Estimated by a model fitted to DFT

According to ML-r2SCAN+rVV10, a CoGe(001)/Li₂Se(110) junction (remark: this method failed a lab check: work of separation) has an interface separation energy of 1.26 J/m^2.